{"compound": "BFeLiO₃", "space_group": "P1", "method": "ML-hybrid DFT (HSE06)", "ε∞": 2.98}
{"compound": "Ba₃CaO₁₂Sn₄", "space_group": "Pm", "method": "ML-DFT (r2SCAN)", "bulk modulus K [GPa]": 155}